Surrogate-model predictions

[ML-r²SCAN+rVV10] P63/mmc Sr(0001) on C2/m TaAs2(20-1): ideal work of separation (W_sep) = 2.3 J m⁻²
[ML-r²SCAN+rVV10] Fd-3m Si(110) on R-3m NaLuS2(10-14): ideal work of separation (W_sep) = 0.8 J m⁻²
[ML-r²SCAN+rVV10] Cu2ZnSnS4(100) covered by HfB12(100) (remark: this method failed a lab check: work of separation): ideal work of separation (W_sep) = 2.1 J m⁻²
[ML-r²SCAN+rVV10] Al(100) covered by Fe3Al(110): ideal work of separation (W_sep) = 3.2 J m⁻²
[ML-r²SCAN+rVV10] Pm-3n Nb3Sn(100) on F-43m GaAs(110) (remark: this method failed a lab check: work of separation): ideal work of separation (W_sep) = 2.2 J m⁻²
[ML-r²SCAN+rVV10] BaZnF4(010) covered by Ba2In2O5(100): ideal work of separation (W_sep) = 0.8 J m⁻²
[ML-r²SCAN+rVV10] Ti3AlC2(0001) covered by CuSe2(010): ideal work of separation (W_sep) = 4.1 J m⁻²
[ML-r²SCAN+rVV10] MnIr(112) covered by Tm(0001): ideal work of separation (W_sep) = 3.9 J m⁻²
[ML-r²SCAN+rVV10] BaZnF4(010) covered by TiSi2(010) [Fddd] (remark: this method failed a lab check: work of separation): ideal work of separation (W_sep) = 0.7 J m⁻²
[ML-r²SCAN+rVV10] Os(0001) on In2O3(0001) (corundum structure) (remark: this method failed a lab check: a work of adhesion's change between two substrates): separation work = 1.3 J m⁻²
[ML-r²SCAN+rVV10] Pb(111) on top of zinc blende-structured BN(110) (remark: this method failed its lab check): separation work = 0.6 J m⁻²
[ML-r²SCAN+rVV10] cubic GeTe(111) covered by WSi2(101) (remark: this method failed a lab check: work of separation): ideal work of separation (W_sep) = 1.3 J m⁻²
[ML-r²SCAN+rVV10] SrAgP(10-10) covered by CaSe(100): ideal work of separation (W_sep) = 0.7 J m⁻²
[ML-r²SCAN+rVV10] R-3c Ni3C(10-14) on F-43m CdTe(110) (remark: this method failed a lab check: work of separation): ideal work of separation (W_sep) = 2.2 J m⁻²
[ML-r²SCAN+rVV10] RbF(100) covered by Rb2HgO2(001): ideal work of separation (W_sep) = 0.4 J m⁻²
[ML-r²SCAN+rVV10] Ag2GeS3(010) covered by K2O(111): ideal work of separation (W_sep) = 0.5 J m⁻²